Task: estimate the ML-r²SCAN result for the Zr-Pd-Ga compound Zr<sub>3</sub>Pd<sub>4</sub>Ga<sub>2</sub> (C2/m).
Answer: Re ε<sub>r</sub> at 633 nm wavelength -1.3

Q: What does ML-r²SCAN give for the Sr-Pt-Hg compound SrPt<sub>3</sub>Hg (P4mm)?
A: The Re ε<sub>r</sub> at 633 nm wavelength is -5.2.